Machine-learning estimates, not calculations

## Mg(0001) (P6_3/mmc) with a NdHg(110) (Pm-3m) overlayer
ML-predicted r²SCAN+rVV10 results
work of separation per unit area: 1.47 J m-2

## Fd-3m YPt2(111) on Fm-3m Na2Se(111)
ML-predicted r²SCAN+rVV10 results
remark: this method failed a lab check: work of separation
work of separation per unit area: 0.97 J m-2

## LiZnP(110) (F-43m) with a BaZnO2(01-12) (P3_121) overlayer
ML-predicted r²SCAN+rVV10 results
work of separation per unit area: 1.19 J m-2

## BaMoO3(100) (Pm-3m) with a Mo2B(001) (I4/mcm) overlayer
ML-predicted r²SCAN+rVV10 results
work of separation per unit area: 4.61 J m-2

## Pnma SrNbO3(010) on P21/c La2Si2O7(001)
ML-predicted r²SCAN+rVV10 results
remark: this method failed a lab check: work of separation
work of separation per unit area: 1.41 J m-2

## F-43m GaAs(100) on Fd-3m CoAl2O4(100)
ML-predicted r²SCAN+rVV10 results
work of separation per unit area: 1.91 J m-2

## Cmcm NiB(111) on Im-3m W(110)
ML-predicted r²SCAN+rVV10 results
work of separation per unit area: 4.84 J m-2

## SrS2(001) (I4/mcm) with a PdSi(101) (Pnma) overlayer
ML-predicted r²SCAN+rVV10 results
remark: this method failed a lab check: work of separation
work of separation per unit area: 1.45 J m-2

## KNbO3(100) (Amm2) with a PbS(100) (Fm-3m) overlayer
ML-predicted r²SCAN+rVV10 results
work of separation per unit area: 0.32 J m-2

## WC(10-10) (P-6m2) with a Pb(100) (Fm-3m) overlayer
ML-predicted r²SCAN+rVV10 results
work of separation per unit area: 1.6 J m-2

## WC(10-10) (P-6m2) with an YPd3(111) (Pm-3m) overlayer
ML-predicted r²SCAN+rVV10 results
work of separation per unit area: 3.44 J m-2

## Fm-3m La(100) on P-6m2 MoP(10-10)
ML-predicted r²SCAN+rVV10 results
work of separation per unit area: 3.58 J m-2

## KF(100) (Fm-3m) with a MnS(100) (Fm-3m) overlayer
ML-predicted r²SCAN+rVV10 results
work of separation per unit area: 0.68 J m-2

## FeNi3(110) (Pm-3m) with a TiSe(10-10) (P6_3/mmc) overlayer
ML-predicted r²SCAN+rVV10 results
work of separation per unit area: 2.86 J m-2

## PrMg(110) (Pm-3m) with a Cu3Ge(001) (Pmmn) overlayer
ML-predicted r²SCAN+rVV10 results
work of separation per unit area: 2.27 J m-2

## P63/mmc Zr2InN(0001) on P6/mmm YGa2(10-11)
ML-predicted r²SCAN+rVV10 results
work of separation per unit area: 3.04 J m-2